Machine-learning estimates, not calculations

[surrogate r²SCAN+rVV10] NiF2 (110) (P42/mnm) on a Te (10-10) (P3121) substrate: work of separation = 0.28 J/m²
[surrogate r²SCAN+rVV10] P63/m Nb3Te4(10-10) on Pm-3m HoTl(100): work of separation = 2.18 J/m²
[surrogate r²SCAN+rVV10] SiO2 (001) (P41212) on an OsSb2 (101) (Pnnm) substrate: work of separation = 1.75 J/m²
[surrogate r²SCAN+rVV10] MgTiO3 (0001) (R-3) on a GaPO4 (0001) (P3121) substrate: work of separation = 3.01 J/m²
[surrogate r²SCAN+rVV10] Pm-3m PdCu3(110) on Fd-3m Ag2MoO4(110) (remark: this method failed a lab check: work of separation): work of separation = 1.95 J/m²
[surrogate r²SCAN+rVV10] TiSb2 (101) (I4/mcm) on a NaTmS2 (10-14) (R-3m) substrate (remark: this method failed a lab check: work of separation): work of separation = 0.68 J/m²
[surrogate r²SCAN+rVV10] NbTe4 (110) (P4/mcc) on a GaF3 (10-14) (R-3c) substrate (remark: this method failed a lab check: work of separation): work of separation = 0.54 J/m²
[surrogate r²SCAN+rVV10] MoO2 (001) (P42/mnm) on an YNi2 (110) (Fd-3m) substrate: work of separation = 2.85 J/m²